LaAuB6 in P4/mmm, No. 123; ML-r2SCAN; reflectance dip wavelength 510 nm
PtAu2 in P-3m1; ML-r2SCAN; speed of longitudinal sound waves 3.43 km/s
NiHgSO in P-4m2, No. 115; ML-r2SCAN; plasma frequency along the direction where it is lowest 1.10 eV
Ni2Pt3Ag in P-3m1, No. 164; ML-r2SCAN; spontaneous magnetization 0.323 T